ML-r²SCAN predicts that the (021) surface of Zr3O3N2 in Cc has an ionization potential (IP) of 5.4 eV.

ML-r²SCAN gives AuCu<sub>4</sub>Ni in C2/m, monoclinic a compression modulus of 170 GPa.

ML-r²SCAN gives InSc<sub>7</sub> in Fm-3m, cubic a ΔH<sub>f</sub> of -0.1 eV atom⁻¹.

ML-r²SCAN gives Ge<sub>2</sub>NRu<sub>3</sub>Tc<sub>2</sub>V(11-20) in P-6m2, hexagonal a surface energy γ of 2.2 J/m².